Machine-learning estimates

When amorphous Mo79Ni21 oxide is calculated with ML-r2SCAN+rVV10 (remark: a learned potential made the glass), the energy of formation ΔEf is -2.19 eV/atom.
When amorphous Si83Ni17 oxynitride with 70% N is calculated with ML-r2SCAN+rVV10 (remark: a learned potential made the glass), the ρ is 3.19 g/cm³.